# Output of a DFT surrogate for possibly hypothetical materials

Ga2O(ScO4) [P-1] / ML-r2SCAN shifted to the HSE06 gap / Abbe no.: 38.5
LiCeBiO4 (lithium cerium bismuth oxide) [Imma] / ML-r2SCAN with spin–orbit coupling / r2SCAN band gap with spin-orbit coupling: 1.19 eV
silicon diselenide (110)/tetragonal zirconia(101) interface / ML-r2SCAN+rVV10 with HSE06 band edges / barrier height for electrons going from the substrate to the film: -1.54 eV
Sr4Al8Ge3As3Au2 [R-3m] / ML-r2SCAN / figure of merit ρ0λ: 48.3 ×10⁻¹⁶ Ω m²